# Neural-network predictions (not calculations)

Within ML-r2SCAN+rVV10, TiRe(110) on top of hexagonal molybdenum disulfide (0001) (remark: this method failed a lab check) is found to have a work of separation of 1.88 J/m².
Within ML-r2SCAN+U, Cu2AgF5 (#11) is found to have a hole mass of 8.9 m_e.
an a-BaZrO3/1L molybdenum disulfide gate stack was studied in ML-r2SCAN with hybrid band edges (remark: a learned potential made the glass; this method failed a lab check), where its electron barrier equals 3.44 eV.
A (110) slab of Cs4SeO5 (#79) was studied in ML-r2SCAN+rVV10, where its ionization potential equals 2.75 eV.
Within ML-r2SCAN, Y3TeO9Ga (#2) (at 300 kelvin) is found to have an isotopically pure lattice thermal conductivity of 4.5 W/(m K).
Within ML-r2SCAN with HSE06 band edges, N on O's site in CsK2Ho(PO4)2 (P-3m1) (remark: further charges may be stable; 4f levels left out) is found to have a transition level above valence band (+1/0) of 1.23 eV.
BaTb4CuSi4O16 (C2) was studied in ML-DD-r2SCANH with spin-orbit coupling (remark: 4f levels left out), where its estimated band gap equals 5.20 eV.
Au6Sc8La6CO3 (#82) was studied in ML-r2SCAN, where its shear modulus equals 31.4 GPa.